Machine-learning estimates, not calculations

the holmium (0001)/thulium (10-10) interface was studied in ML-estimated r²SCAN+rVV10, where its ideal work of separation equals 2.34 J/m2.
cadmium (0001) on top of Al-terminated Nb2AlC (0001) was studied in ML-estimated r²SCAN+rVV10 (remark: this method has passed no lab check, and failed one on pairs that react), where its ideal work of separation equals 1.83 J/m2.
Within ML-estimated r²SCAN+rVV10, the scandium vanadate (101)/yttrium platinum antimonide (110) interface is found to have an ideal work of separation of 1.37 J/m2.
the silver (111)/Rb2HgO2 (101) interface was studied in ML-estimated r²SCAN+rVV10 (remark: this method failed a lab check: work of separation), where its ideal work of separation equals 0.47 J/m2.
Within ML-estimated r²SCAN+rVV10, the Cu2HgSiTe4 (110)/Cu2CdGeTe4 (110) interface is found to have an ideal work of separation of 1.15 J/m2.
the yttrium platinum antimonide (110)/RbTmS2 (10-11) interface was studied in ML-estimated r²SCAN+rVV10, where its ideal work of separation equals 0.98 J/m2.
the barium magnesium tungstate (110)/LiAlGe (110) interface was studied in ML-estimated r²SCAN+rVV10, where its ideal work of separation equals 1.09 J/m2.
the Ru7B3 (0001)/titanium (0001) interface was studied in ML-estimated r²SCAN+rVV10, where its ideal work of separation equals 6.28 J/m2.
Within ML-estimated r²SCAN+rVV10, indium (101) on top of ditantalum silicide (101) (remark: this method has passed no lab check, and failed one on pairs that react) is found to have an ideal work of separation of 2.25 J/m2.
Pm-3m NdZn(100) on Pm-3m FeNi3(100) was studied in ML-estimated r²SCAN+rVV10, where its ideal work of separation equals 4.18 J/m2.
the indium monoselenide (0001) [P6_3/mmc]/SrMg2N2 (0001) interface was studied in ML-estimated r²SCAN+rVV10, where its ideal work of separation equals 0.41 J/m2.
the LaNi2 (110)/zinc diphosphide (001) interface was studied in ML-estimated r²SCAN+rVV10 (remark: this method failed a lab check: work of separation), where its ideal work of separation equals 1.85 J/m2.
the Pd13Te3 (111)/LaZn5 (0001) interface was studied in ML-estimated r²SCAN+rVV10, where its ideal work of separation equals 3.75 J/m2.
the LaCu2 (10-11)/ruthenium aluminide (110) interface was studied in ML-estimated r²SCAN+rVV10, where its ideal work of separation equals 3.05 J/m2.
Within ML-estimated r²SCAN+rVV10, the vanadium monoboride (010)/PtSn2 (110) interface is found to have an ideal work of separation of 3.04 J/m2.
R3c BiFeO3(11-20) on P-4m2 Si3Ge(112) [diamond structure (110)] was studied in ML-estimated r²SCAN+rVV10, where its ideal work of separation equals 2.58 J/m2.
the nickel (111)/rhodium silicide (110) interface was studied in ML-estimated r²SCAN+rVV10, where its ideal work of separation equals 3.79 J/m2.
Within ML-estimated r²SCAN+rVV10, the radium (100)/aluminum (111) interface is found to have an ideal work of separation of 1.04 J/m2.
the HoRh (100)/hafnium disilicide (010) interface was studied in ML-estimated r²SCAN+rVV10, where its ideal work of separation equals 4.94 J/m2.
zirconium (0001) on top of niobium monoxide (110) was studied in ML-estimated r²SCAN+rVV10 (remark: this method has passed no lab check, and failed one on pairs that react), where its ideal work of separation equals 3.75 J/m2.
the MgPd (110)/cesium (100) interface was studied in ML-estimated r²SCAN+rVV10, where its ideal work of separation equals 0.79 J/m2.
P-31m Ta2N(0001) on I4/mmm WSi2(001) was studied in ML-estimated r²SCAN+rVV10, where its ideal work of separation equals 4.91 J/m2.
the palladium monogermanide (101)/dysprosium (10-10) interface was studied in ML-estimated r²SCAN+rVV10, where its ideal work of separation equals 3.12 J/m2.
Within ML-estimated r²SCAN+rVV10, the niobium disilicide (10-10)/vanadium nitride (100) interface is found to have an ideal work of separation of 2.2 J/m2.
yttrium (0001) on top of titanium monoboride (101) was studied in ML-estimated r²SCAN+rVV10 (remark: this method has passed no lab check, and failed one on pairs that react), where its ideal work of separation equals 3.28 J/m2.
the NaRhO2 (10-14)/calcium hydride bromide (001) interface was studied in ML-estimated r²SCAN+rVV10, where its ideal work of separation equals 0.35 J/m2.
the hafnium tritelluride (001)/lanthanum copper oxyselenide (102) interface was studied in ML-estimated r²SCAN+rVV10 (remark: this method failed a lab check: work of separation), where its ideal work of separation equals 0.58 J/m2.
the strontium zinc oxide (001)/hexagonal gallium nitride (11-20) interface was studied in ML-estimated r²SCAN+rVV10, where its ideal work of separation equals 1.63 J/m2.
the barium hexafluorostannate (01-12)/K2PtS2 (001) interface was studied in ML-estimated r²SCAN+rVV10, where its ideal work of separation equals 0.38 J/m2.
the PdCoO2 (0001)/Nb5N6 (10-10) interface was studied in ML-estimated r²SCAN+rVV10, where its ideal work of separation equals 4.61 J/m2.
Within ML-estimated r²SCAN+rVV10, the diplatinum silicide (101)/barium orthotitanate (010) interface (remark: this method failed a lab check: work of separation) is found to have an ideal work of separation of 0.83 J/m2.
the cobalt digermanide (201)/Co2FeAl (110) interface was studied in ML-estimated r²SCAN+rVV10, where its ideal work of separation equals 3.69 J/m2.